Estimated by a model fitted to DFT

ML-HSE06 run on baddeleyite-type HfO2, Ca on Hf's site next to Ca on Hf's site finished: binding energy (positive if they attract) (Ca_Hf(-2) + Ca_Hf(0) → Ca_Hf–Ca_Hf(-2)) = 0.86 eV
surrogate HSE06 run on 3C-SiC (space group F-43m), Sr occupying one C site and one Li atom in an interstitial position on neighbouring sites finished: binding energy with pair and constituents neutral = 1.99 eV